Rough figures, taken from calculations and perturbed at random

[approximate hybrid DFT (HSE06)] alpha-quartz GeO2 in P3_121, #152, S substituting for O: (+/0) thermodynamic transition level above the valence band edge = 1.37 eV
[approximate hybrid DFT (HSE06)] Si, complex of C on a lattice site and a Na interstitial (remark: the host may rearrange around C_Si–Na_i(-1)): (+/-) thermodynamic transition level below the conduction band edge = 0.27 eV
[approximate hybrid DFT (HSE06)] zincblende SiGe, complex of B substituting for Ge and a F interstitial, atomically ordered alloy (remark: B_Ge–F_i(0) can rearrange into a lower defect; B_Ge–F_i can rearrange into a lower defect; F_i can rearrange into a lower defect): binding energy of the complex for neutral pair from neutral constituents (isolated defects minus complex) = 1.52 eV
[approximate hybrid DFT (HSE06)] monoclinic HfO2 in P21/c, Lu on Hf's site next to Nb on Hf's site: binding energy of the complex for neutral pair from neutral constituents (isolated defects minus complex) = 3.54 eV
[approximate hybrid DFT (HSE06)] rutile SnO2 in P42/mnm, Zn on Sn's site next to a vacancy of O: (+/0) thermodynamic transition level below the conduction band edge = 1.93 eV
[approximate hybrid DFT (HSE06)] GaN (gallium nitride), complex of Be substituting for Ga and Mn substituting for Ga: (-/2-) thermodynamic transition level above the valence band edge = 1.87 eV
[approximate hybrid DFT (HSE06)] monoclinic HfZrO4 (hafnium zirconium oxide) in Pc, #7, W substituting for Hf, atomically ordered alloy (remark: some electrons of W_Hf(-3) may be the host's own; some electrons of W_Hf(-4) may be the host's own): (3-/4-) thermodynamic transition level above the valence band edge = 5.55 eV
[approximate hybrid DFT (HSE06)] tetragonal SrTiO3, complex of Sc substituting for Ti and Sc substituting for Ti (remark: sensitive to the host's soft mode; the perfect host can distort, which the reference lacks): (0/2-) thermodynamic transition level above the valence band edge = 0.56 eV
[approximate hybrid DFT (HSE06)] AlN (aluminum nitride), complex of Ge substituting for Al and a N monovacancy: binding energy of the complex for Ge(Al)^+ + V(N)^2+ -> (Ge(Al)-V(N))^3+ (isolated defects minus complex) = -0.92 eV
[approximate hybrid DFT (HSE06)] YF3 in Pnma, Cr migration by the interstitial mechanism, orthorhombic, charge 0, unpaired electrons: 4: migration energy (Em) parallel to [0 1 0] = 0.48 eV
[approximate hybrid DFT (HSE06)] h-BN in P6_3/mmc, #194, complex of O substituting for N and O substituting for N: (2+/+) thermodynamic transition level below the conduction band edge = 2.65 eV
[approximate hybrid DFT (HSE06)] 4H-SiC, complex of P substituting for Si and Sc substituting for Si: (+/0) thermodynamic transition level above the valence band edge = -0.18 eV
[approximate hybrid DFT (HSE06)] diamond (C), complex of Be on a lattice site and a lattice vacancy (remark: Be_C–v_C(-3) may not be converged): binding energy of the complex for Be(C)^2- + V(C)^- -> (Be(C)-V(C))^3- (isolated defects minus complex) = 1.01 eV
[approximate hybrid DFT (HSE06)] MgO in Fm-3m, Ga on Mg's site next to N on O's site (remark: Ga_Mg–N_O(+4) may not be converged): (4+/2+) thermodynamic transition level above the valence band edge = 0.18 eV
[approximate hybrid DFT (HSE06)] hexagonal La2O3, complex of Hf substituting for La and a H interstitial (remark: a level of Hf_La–H_i(-1) may be missing): (0/-) thermodynamic transition level above the valence band edge = 4.68 eV
[approximate hybrid DFT (HSE06)] bixbyite Sc2O3, complex of Mg substituting for Sc and N substituting for O: (3+/2+) thermodynamic transition level below the conduction band edge = 4.46 eV
[approximate hybrid DFT (HSE06)] c-In2O3, complex of C substituting for O and C substituting for O (remark: a level of C_O–C_O may be missing): binding energy of the complex for Fermi level at the conduction band minimum (isolated defects minus complex) = 5.44 eV
[approximate DFT (r2SCAN)] hexagonal BeO (beryllium oxide) in P6_3mc, #186, diffusion of interstitial B, wurtzite, 1- charge state: migration barrier in the (0 0 1) plane = 1 eV
[approximate hybrid DFT (HSE06)] monoclinic Ga2O3, complex of F substituting for O and Ge substituting for Ga: binding energy of the complex for F(O)^+ + Ge(Ga)^+ -> (F(O)-Ge(Ga))^2+ (isolated defects minus complex) = -0.9 eV
[approximate hybrid DFT (HSE06)] rhombohedral Al2O3 (aluminum oxide) in R-3c, #167, diffusion of Al-site Be via Al vacancies, corundum, 4- charge state (remark: The guest and the vacancy have formal charges of one sign, so they may repel, and be kept together only by the definition): migration barrier in the (0 0 1) plane = 1.83 eV
[approximate hybrid DFT (HSE06)] α-quartz SiO2 in P3221, Al on Si's site next to N on O's site (remark: the host may rearrange around Al_Si–N_O(+2)): (2+/+) thermodynamic transition level above the valence band edge = 0.44 eV
[approximate hybrid DFT (HSE06)] CdTe (cadmium telluride), complex of Na substituting for Cd and a H interstitial: binding energy of the complex for Na(Cd)^- + H(i)^+ -> (Na(Cd)-H(i))^0 (isolated defects minus complex) = 0.65 eV
[approximate hybrid DFT (HSE06)] ZnO (zinc oxide), complex of N substituting for O and N substituting for O: binding energy of the complex for N(O)^- + N(O)^0 -> (N(O)-N(O))^- (isolated defects minus complex) = 0.55 eV
[approximate hybrid DFT (HSE06)] ZnTe (zinc telluride), complex of P substituting for Te and P substituting for Te: binding energy of the complex for neutral pair from neutral constituents (isolated defects minus complex) = -0.13 eV